These calculated values have been blurred a little, so none is exact

At the approximate HSE06 level, a defect pair of an O dopant on a P site and a N dopant on a P site in zinc-blende GaP [F4̄3m, No. 216] shows an E_bind (positive means attraction) for N(P)⁰ + O(P)⁺¹ ⇌ (N(P)–O(P))⁺¹ of 0.41 eV.

At the approximate HSE06 level, a defect pair of a Li dopant on an Al site and a Be dopant on an Al site in wurtzite AlN shows a transition level ε(0/+1) measured from the VBM of 0.74 eV.

According to approximate r2SCAN, migration of the Zr interstitial in bixbyite Sc₂O₃ (net charge +4) has a migration barrier for 3D percolation of 3.01 eV.

At the approximate HSE06 level, a defect pair of a Mg dopant on an Al site and a Hf dopant on an Al site in corundum (Al₂O₃) shows an E_bind (positive means attraction) for neutral pair from neutral constituents of 6.79 eV.

According to approximate HSE06, a defect pair of an In dopant on a Hf site and a Ca dopant on a Hf site in monoclinic HfO₂ [P2₁/c, No. 14] (remark: the host may rearrange around Ca_Hf–In_Hf(-1); the host may rearrange around Ca_Hf(0)) has an E_bind (positive means attraction) for Ca(Hf)⁰ + In(Hf)⁻¹ ⇌ (Ca(Hf)–In(Hf))⁻¹ of 0.76 eV.

According to approximate HSE06, migration of the S interstitial in wurtzite ZnO (doubly positive) has a migration barrier in the (0 0 1) plane of 1.24 eV.

According to approximate HSE06, a defect pair of a N dopant on an O site and a La dopant on a Zr site in monoclinic ordered Hf₀.₅Zr₀.₅O₂ [Pc, No. 7] (ordered alloy structure) has an E_bind (positive means attraction) for La(Zr)⁻¹ + N(O)⁻¹ ⇌ (La(Zr)–N(O))⁻² of -0.67 eV.

According to approximate HSE06, a defect pair of a Si dopant on an As site and a C dopant on an As site in cubic BAs has an E_bind (positive means attraction) for Fermi energy at mid-gap of -0.65 eV.

According to approximate HSE06, a defect pair of a N dopant on a C site and an As dopant on a Si site in 4H-SiC has an E_bind (positive means attraction) for As(Si)⁺¹ + N(C)⁺¹ ⇌ (As(Si)–N(C))⁺² of -1.72 eV.

At the approximate HSE06 level, a defect pair of the F interstitial and the F interstitial in Si-I shows an E_bind (positive means attraction) for neutral pair from neutral constituents of 2.1 eV.

According to approximate HSE06, a defect pair of a Zn monovacancy and a Cl dopant on a Te site in zinc-blende ZnTe has an E_bind (positive means attraction) for neutral pair from neutral constituents of 2.93 eV.

At the approximate HSE06 level, a defect pair of an O self-interstitial and a Hf dopant on an Y site in C-type Y₂O₃ shows a transition level ε(+1/+2) measured from the VBM of 0.04 eV.

At the approximate HSE06 level, Na on Mg's site next to Na on Mg's site in MgO [Fm-3m] shows an E_bind (positive means attraction) for Fermi energy at the conduction band edge of -0.45 eV.

According to approximate HSE06, a defect pair of the H interstitial and the H interstitial in 2H-WSe₂ has a transition level ε(0/+2) measured from the VBM of -0.63 eV.

According to approximate r2SCAN, migration of the Zr interstitial in rhombohedral YOF (net charge +4) (remark: In r2SCAN the search met a form with two or more host atoms on other elements' sites, 3.4 eV under the path's top; The lowest form's or the saddle's largest moves, in the smaller cell and then in HSE06, add up to over 0.8 Å, so HSE06's value is less sure) has a migration barrier in the (0 0 1) plane of 3.57 eV.

At the approximate HSE06 level, a defect pair of a Fe dopant on a Ga site and a Ca dopant on a Ga site in beta-Ga₂O₃ [C2/m, No. 12] shows a transition level ε(0/+1) measured from the VBM of 0.58 eV.

At the approximate r2SCAN level, migration of the Ti interstitial in zinc-blende AlAs (singly positive, unpaired electrons: 3) shows a migration barrier for 3D percolation of 2.06 eV.

At the approximate HSE06 level, Ga on In's site in bixbyite In2O3 [Ia-3] shows a transition level ε(0/+1) measured from the VBM of 0.43 eV.

At the approximate HSE06 level, Al on Si's site next to B on Si's site in HfSiO4 [I41/amd] (remark: Al_Si–B_Si can rearrange into a lower defect) shows a transition level ε(-1/0) measured from the VBM of 1.41 eV.

According to approximate HSE06, migration of the P interstitial in α-quartz SiO₂ (singly negative) has a migration energy along [0 0 1] of 0.98 eV.

According to approximate HSE06, a defect pair of a Zn dopant on a Ga site and an As dopant on a N site in hexagonal GaN (remark: As_N–Zn_Ga(+3) can rearrange into a lower defect; As_N–Zn_Ga can rearrange into a lower defect) has a transition level ε(+1/+3) measured from the VBM of 0.58 eV.

At the approximate HSE06 level, a defect pair of a Zn dopant on an In site and a C dopant on a P site in zinc-blende InP [F4̄3m, No. 216] shows a transition level ε(-2/-1) measured from the VBM of 0.2 eV.

At the approximate HSE06 level, Bi on Ge's site next to interstitial O in diamond-cubic Ge [Fd-3m] shows an E_bind (positive means attraction) for Bi(Ge)⁺¹ + Oᵢ⁰ ⇌ (Bi(Ge)–Oᵢ)⁺¹ of 0.06 eV.

At the approximate HSE06 level, P on Si's site next to P on Si's site in zinc-blende SiGe [F-43m] (an ordered alloy) (remark: P_Si–P_Si can rearrange into a lower defect; P_Si(+1) can rearrange into a lower defect) shows an E_bind (positive means attraction) for P(Si)⁺¹ + P(Si)⁺¹ + e⁻ ⇌ (P(Si)–P(Si))⁺¹ of -0.11 eV.